{"compound": "amorphous Ti64Nb18Bi18 oxide", "method": "ML-r2SCAN with HSE06's shift", "remark": "a learned potential made the glass; this method failed a lab check", "estimated Tauc gap [eV]": 3.82}
{"compound": "a-Ta0.7Zn0.3O2.05", "method": "ML-r2SCAN with HSE06's shift", "remark": "a learned potential made the glass; this method failed a lab check", "estimated Tauc gap [eV]": 4.71}
{"compound": "a-Zr0.73Mg0.27O1.73", "method": "ML-r2SCAN with HSE06's shift", "remark": "a learned potential made the glass; this method failed a lab check", "estimated Tauc gap [eV]": 5.23}
{"compound": "a-Ta0.49Hf0.39Al0.12O2.185", "method": "ML-r2SCAN with HSE06's shift", "remark": "a learned potential made the glass; this method failed a lab check", "estimated Tauc gap [eV]": 4.86}
{"compound": "a-Ga14Sb31Se37Te18", "method": "ML-r2SCAN with HSE06's shift", "remark": "a learned potential made the glass; this method failed a lab check", "estimated Tauc gap [eV]": 1.00}
{"compound": "a-Hf35Se65", "method": "ML-r2SCAN with HSE06's shift", "remark": "a learned potential made the glass; this method failed a lab check", "estimated Tauc gap [eV]": 2.39}
{"compound": "a-Sc0.94Ba0.06OxNy (N/(N+O) = 0.5)", "method": "ML-r2SCAN with HSE06's shift", "remark": "a learned potential made the glass; this method failed a lab check", "estimated Tauc gap [eV]": 3.15}
{"compound": "a-Si0.68Ta0.27Ti0.05O2.135", "method": "ML-r2SCAN with HSE06's shift", "remark": "a learned potential made the glass; this method failed a lab check", "estimated Tauc gap [eV]": 5.10}
{"compound": "a-Ta0.78Ga0.14La0.08O2.28", "method": "ML-r2SCAN with HSE06's shift", "remark": "a learned potential made the glass; this method failed a lab check", "estimated Tauc gap [eV]": 4.76}
{"compound": "a-Y0.57Mg0.31Si0.12O1.405", "method": "ML-r2SCAN with HSE06's shift", "remark": "a learned potential made the glass; this method failed a lab check", "estimated Tauc gap [eV]": 5.37}
{"compound": "amorphous Si42La33Hf25 oxide", "method": "ML-r2SCAN with HSE06's shift", "remark": "a learned potential made the glass; this method failed a lab check", "estimated Tauc gap [eV]": 6.10}
{"compound": "a-As7Ge23Se70", "method": "ML-r2SCAN with HSE06's shift", "remark": "a learned potential made the glass; this method failed a lab check", "estimated Tauc gap [eV]": 1.74}
{"compound": "a-Zr0.65Al0.21Y0.08Hf0.06OxNy (N/(N+O) = 0.45)", "method": "ML-r2SCAN with HSE06's shift", "remark": "a learned potential made the glass; this method failed a lab check", "estimated Tauc gap [eV]": 3.26}
{"compound": "a-Ca0.72B0.16Sr0.12O1.08", "method": "ML-r2SCAN with HSE06's shift", "remark": "a learned potential made the glass; this method failed a lab check", "estimated Tauc gap [eV]": 4.67}
{"compound": "a-Hf0.94La0.06OxNy (N/(N+O) = 0.14)", "method": "ML-r2SCAN with HSE06's shift", "remark": "a learned potential made the glass; this method failed a lab check", "estimated Tauc gap [eV]": 4.17}
{"compound": "a-Hf0.84Sc0.11Mg0.05O1.895", "method": "ML-r2SCAN with HSE06's shift", "remark": "a learned potential made the glass; this method failed a lab check", "estimated Tauc gap [eV]": 5.49}
{"compound": "a-Al0.52Zr0.29Ti0.19O1.74", "method": "ML-r2SCAN with HSE06's shift", "remark": "a learned potential made the glass; this method failed a lab check", "estimated Tauc gap [eV]": 4.41}
{"compound": "a-Si0.89Te0.11O2", "method": "ML-r2SCAN with HSE06's shift", "remark": "a learned potential made the glass; this method failed a lab check", "estimated Tauc gap [eV]": 5.09}
{"compound": "a-Mg24Se16Te60", "method": "ML-r2SCAN with HSE06's shift", "remark": "a learned potential made the glass; this method failed a lab check", "estimated Tauc gap [eV]": 1.03}
{"compound": "a-B0.32Ba0.31Si0.26La0.11O1.475", "method": "ML-r2SCAN with HSE06's shift", "remark": "a learned potential made the glass; this method failed a lab check", "estimated Tauc gap [eV]": 6.19}
{"compound": "amorphous Sn55Hf33In8W4 oxide", "method": "ML-r2SCAN with HSE06's shift", "remark": "a learned potential made the glass; this method failed a lab check", "estimated Tauc gap [eV]": 3.36}
{"compound": "a-Ga17Sb23Se14Te46", "method": "ML-r2SCAN with HSE06's shift", "remark": "a learned potential made the glass; this method failed a lab check", "estimated Tauc gap [eV]": 0.87}
{"compound": "a-Nb0.51Al0.49O2.01", "method": "ML-r2SCAN with HSE06's shift", "remark": "a learned potential made the glass; this method failed a lab check", "estimated Tauc gap [eV]": 4.35}
{"compound": "a-Al0.61Mg0.39O1.305", "method": "ML-r2SCAN with HSE06's shift", "remark": "a learned potential made the glass; this method failed a lab check", "estimated Tauc gap [eV]": 4.97}